These calculated values have been blurred a little, so none is exact.

This section concerns Cd in place of Al or Ga at the interface of Al0.5Ga0.5As on GaAs(001) (1.56×10¹⁴ per cm²), whose partition energy (inside Al0.5Ga0.5As less inside GaAs) in approximate r²SCAN is 0.06 eV.
Turning to N_Ge or N_Si at the Ge/Si0.25Ge0.75(001) heterointerface (areal density 1.59 × 10¹⁴ cm⁻²) (remark: another sort of site lies lower; the alloy is an ordered stand-in), the approximate HSE06 partition energy (inside Ge less inside Si0.25Ge0.75) amounts to 0.1 eV.
For Te replacing As or P at the interface of In0.5Ga0.5P grown on GaAs(001) (areal density 1.56 × 10¹⁴ cm⁻²), the approximate r²SCAN partition energy (inside In0.5Ga0.5P less inside GaAs) is about -0.12 eV.
Evaluating the partition energy (inside Si0.5Ge0.5 less inside Ge) for Se in place of Ge or Si at the interface of Si0.5Ge0.5 on Ge(001) (1.55×10¹⁴ per cm²) (remark: the alloy is an ordered stand-in) with approximate HSE06 gives -0.2 eV.
With approximate r²SCAN, the partition energy (inside Si0.5Ge0.5 less inside Si) for Si0.5Ge0.5 on (001) Si with In substitution for either Ge or Si at the interface (areal density 1.69 × 10¹⁴ cm⁻²) (remark: the alloy is an ordered stand-in) is -0.38 eV.
Within the approximate r²SCAN approximation, the partition energy (inside In0.5Al0.5As less inside InP) for O in place of As or P at the interface of In0.5Al0.5As on InP(001) (1.43×10¹⁴ per cm²) takes the value about -0.78 eV.
Question: For interstitial oxygen at the interface of Si0.75Ge0.25 grown on (110)-oriented silicon (areal density 1.19 × 10¹⁴ cm⁻²) (remark: the alloy is an ordered stand-in), what is the partition energy (inside Si0.75Ge0.25 less inside Si) in approximate r²SCAN? Answer: -0.16 eV.
We consider interstitial hydrogen at the interface of Si0.75Ge0.25 grown on (001)-oriented silicon (areal density 1.69 × 10¹⁴ cm⁻²) (remark: the alloy is an ordered stand-in), for which the approximate HSE06 partition energy (inside Si0.75Ge0.25 less inside Si) is 0.0 eV.
In approximate HSE06, the partition energy (inside Al0.5Ga0.5As less inside GaAs) associated with F_i at the Al0.5Ga0.5As/GaAs(001) heterointerface (areal density 1.56 × 10¹⁴ cm⁻²) is -0.74 eV.
We report the approximate HSE06 partition energy (inside Si0.5Ge0.5 less inside Ge) for Se in place of Ge or Si at the interface of Si0.5Ge0.5 on Ge(001) (1.55×10¹⁴ per cm²) (remark: the alloy is an ordered stand-in) as -0.23 eV.
Going by approximate r²SCAN, the partition energy (inside In0.5Ga0.5As less inside InP) for O in place of As or P at the interface of In0.5Ga0.5As on InP(001) (1.43×10¹⁴ per cm²) should be 0.3 eV.
Approximate r²SCAN puts the partition energy (inside In0.5Al0.5As less inside InP) for C replacing As or P at the interface of In0.5Al0.5As grown on InP(001) (areal density 1.43 × 10¹⁴ cm⁻²) at about -0.42 eV.
